Crystal	Symmetry	System	Method	Remark	Result
Cu2ZnGeTeS3	P1	-	ML-HSE06 hybrid DFT	-	predicted bandgap energy 1.45 eV
amorphous S0.63Ge0.28As0.09	-	-	ML-r2SCAN+D3	a learned potential made the glass	predicted electronic band gap ignoring tail states 2.25 eV
(02-21) Ca3Ag8Al surface	R3m	-	ML-r2SCAN meta-GGA	-	WF 3.42 eV
YMg2CuSeO3	P4/nmm	-	ML-r2SCAN meta-GGA	-	ε(0) 20.9
(3 1 2) MgBe4Se5 surface	I-4	-	ML-r2SCAN+rVV10	-	specific surface energy 0.69 J m-2
K2SrAu4	R-3m	neutral V_Au defect, in the gold-rich limit	ML-r2SCAN meta-GGA	-	E_f 0.77 eV
amorphous Y67Ti18La15 oxide	-	-	ML-r2SCAN+rVV10	a learned potential made the glass	material density 5.16 g cm⁻³
Ta2C(01-11) contact to Cu2SiS3(010), lattice match 2	-	-	ML-r2SCAN+rVV10 with HSE06 band edges	this method failed a lab check	electron barrier height 1.23 eV
Zn(0001)/Mo-ended MoB2(0001)	-	-	ML-r2SCAN+rVV10	this method failed a lab check	W_sep 3.35 J m-2
Bi2Ge2O7	I-42d	-	ML-r2SCAN and HSE06	-	high-frequency dielectric constant ε_∞ 4.27
CoAl(110)/IrSi(010)	-	-	ML-r2SCAN+rVV10	this method failed a lab check	W_sep 3.89 J m-2
Pd(001)/Ti-ended Ti3SiC2(0001)	-	-	ML-r2SCAN+rVV10	this method failed a lab check	W_sep 5.77 J m-2
CuZn(110)/MgO(001)	-	-	ML-r2SCAN+rVV10 with HSE06 band edges	-	electron barrier height 3.98 eV
amorphous Ge0.46S0.33Te0.12Si0.09	-	-	an ML model of a learned potential	-	mass density ρ_m 3.78 g cm⁻³
WC on F-terminated diamond(001)	-	-	ML-r2SCAN meta-GGA	-	γ_int -0.52 J m-2
Y2Ge2Sn	P4/mbm	-	ML-r2SCAN meta-GGA	-	predicted bandgap energy 0.00 eV